Within ML-r2SCAN meta-GGA, the (001) face of Cs2RbFe(CAs)6 (P2_1/c) (from the bulk band edges) is found to have a valence band maximum below the vacuum level of 4.03 eV.
Within ML-r2SCAN meta-GGA, SrZn2CdHg4Te8 (Pnna) is found to have a Tr(κL)/3 of the isotopically pure material at 300 K (BTE, r2SCAN functional) of 0.35 W/m-K.
Within ML-r²SCAN+rVV10, the BiSe2 bilayer (remark: this method failed a lab check) is found to have an interlayer separation energy of 0.338 J/m2.
Within ML-r2SCAN meta-GGA, the (001) surface of RuRh5As6 (P21/m) is found to have a r²SCAN ΔE_ads(H) of -0.22 eV.
Within ML-HSE06+SOC, AlGaN (56.25% Al)/InGaN (37.5% In) on Cd0.0625Zn0.9375O(0001) (remark: this method failed a lab check) is found to have a VBM of Al0.5625Ga0.4375N relative to In0.375Ga0.625N of -0.51 eV.
Within ML-r2SCAN meta-GGA, the (011) face of H6Si2O (P2_12_12_1) is found to have an E_surf of 0.05 J/m2.
Within ML-r2SCAN meta-GGA, HgMn(SCN)4 (I-4) is found to have a bulk modulus of 9.0 GPa.
Within ML-r²SCAN with HSE06's shift, a-Si–Zn–Hf–Ga–O (11 at.% Si, 9.5 at.% Zn, 9.1 at.% Hf, 8.3 at.% Ga and 62.1 at.% O) (remark: a learned potential made the glass; this method failed a lab check) is found to have a predicted optical band gap (Tauc) of 4.72 eV.
Within ML-r2SCAN meta-GGA, BiZnInSe4 (Imma) (calculated at 300 K) is found to have a lattice thermal conductivity κ_pure of isotopically pure material of 1.66 W/m-K.
Ca2SnGe2Te4Se (P21) was studied in ML-HSE06 hybrid DFT, where its high-frequency relative permittivity equals 12.8.
Mg2SbH (P4/nmm) was studied in ML-HSE06 with spin-orbit coupling, where its predicted VBM–CBM gap equals 0.87 eV.
Within ML-r²SCAN+D3, a-SiAsTe (atomic ratio Si:As:Te = 24:46:30) (remark: a learned potential made the glass) is found to have a per-atom formation energy of 0.06 eV per atom.
the a-Ge0.9Ho0.1O1.19N0.51/4H-SiC interface was studied in ML-r²SCAN with hybrid band edges (remark: a learned potential made the glass; this method failed a lab check; 4f levels left out), where its CBM of Ge0.9Ho0.1O1.19N0.51 relative to 4H-SiC equals -0.26 eV.
Within ML-r²SCAN+rVV10 with HSE06 band edges, a film of Rh(111) on NaCl(001) is found to have a φBn of 2.98 eV.
Within ML-r²SCAN+rVV10 with HSE06 band edges, the Hf(0001)/single-layer MoSe2 junction (remark: this method failed a lab check) is found to have a φBn of 0.76 eV.
Within ML-HSE06 on a learned potential's paths, zinc interstitial migration in ordered Cd0.5Zn0.5Te (R3m) (ion charge: 2, path: the easiest) is found to have a migration barrier of 0.66 eV.
Within ML-r2SCAN meta-GGA, Pd in dilute solid solution in Sn (I4_1/amd) is found to have a dissolution energy from the elemental solute of -0.49 eV.
a-Si–Sr–Mg–O (24 at.% Si, 8.7 at.% Sr, 5.3 at.% Mg and 62 at.% O) was studied in ML-r²SCAN+rVV10 (remark: a learned potential made the glass), where its energy of formation ΔEf equals -3.10 eV per atom.
The (110) face of Ba8HfSn7O24 (I4/mmm) was studied in ML-r2SCAN meta-GGA, where its E_surf equals 1.41 J/m2.
Within ML-r2SCAN meta-GGA, GaPdSbO6 (P-31c) is found to have a bulk modulus of 202 GPa.
Within ML-r²SCAN+rVV10, a-Si–Al–O–N (23.4 at.% Si, 18.4 at.% Al, 26.2 at.% O and 32 at.% N) (remark: a learned potential made the glass) is found to have a density (d) of 2.97 g/cm³.
Rb5Dy5Mo6S4O40 (R3m) was studied in ML-HSE06 hybrid DFT, where its high-frequency relative permittivity equals 2.86.
The (101) face of ScTi16In3N14 (P-1) was studied in ML-r2SCAN meta-GGA, where its r²SCAN ΔE_ads(N) equals -2.03 eV.
Within an ML model of a dielectric-dependent hybrid+SOC, LaGaO3/CaHfO3 on SrZrO3(001) (remark: this method failed a lab check) is found to have a CBM of CaHfO3 relative to LaGaO3 of 0.94 eV.
Ba9Ge2P4Pd3 (Pm) was studied in ML-HSE06 hybrid DFT, where its predicted VBM–CBM gap equals 0.11 eV.
Within ML-r2SCAN meta-GGA, a-Al–Si–Ti–O–N (22.4 at.% Al, 16.7 at.% Si, 1.6 at.% Ti, 37.3 at.% O and 21.9 at.% N) (remark: a learned potential made the glass) is found to have a per-atom formation energy of -2.28 eV per atom.
Within ML-r²SCAN+rVV10, P2S3 (P2_1/c) (temperature: 300) is found to have a Tr(κL)/3 of the isotopically pure material at 300 K (BTE, r2SCAN functional) of 4.4 W/m-K.
Within ML-HSE06 hybrid DFT, the (110) face of BaSrZnWO6 (I-4) (from the bulk band edges) is found to have a valence band maximum below the vacuum level of 5.98 eV.
Within ML-r2SCAN meta-GGA, Ba3Ca3Ti3Zn6Si7 (P4mm) is found to have a plasma frequency ωp of 2.15 eV.
Mg15BeNb32O96 (C2) was studied in ML-r2SCAN meta-GGA, where its mh equals 8.5 m_0.
Ca4Y7HfIn12Ir8 (Amm2) was studied in ML-r2SCAN meta-GGA, where its plasma frequency ωp equals 2.76 eV.
Within ML-r²SCAN+rVV10 with HSE06 band edges, Im-3m Nb(110) on Pnma CaZrO3(010), fit 4 (remark: this method failed a lab check) is found to have a φBn of 1.45 eV.